Surrogate-model predictions

Calculations on hexagonal Ti(0001) on orthorhombic LaAsTe(101) with ML-estimated r2SCAN+rVV10 (remark: this method failed a lab check: work of separation) yield a work of separation of 2.07 J m⁻².
With ML-estimated r2SCAN+rVV10, we obtain for cubic RuSi(100) on cubic BaZrO3(100) a work of separation of 1.58 J m⁻².
With ML-estimated r2SCAN+rVV10, we obtain for rhombohedral PdCoO2(0001) on rhombohedral Al2O3(0001) (remark: this method failed a lab check: work of separation) a work of separation of 2.4 J m⁻².
With ML-estimated r2SCAN+rVV10, we obtain for hexagonal TiSe(10-10) on B1 HoS(100) a work of separation of 0.85 J m⁻².
With ML-estimated r2SCAN+rVV10, we obtain for face-centered cubic Rh(110) on rhombohedral TiNb3O6(10-11) (remark: this method failed a lab check: work of separation) a work of separation of 1.8 J m⁻².
With ML-estimated r2SCAN+rVV10, we obtain for α-Ti3AlC2(0001) on tetragonal Hf2Si(211) a work of separation of 4.02 J m⁻².
Calculations on rhombohedral Bi2Te2S(0001) on yellow TlI(001) with ML-estimated r2SCAN+rVV10 yield a work of separation of 0.26 J m⁻².
With ML-estimated r2SCAN+rVV10, we obtain for fcc Cu(110) on hexagonal MgB2(10-10) a work of separation of 4.02 J m⁻².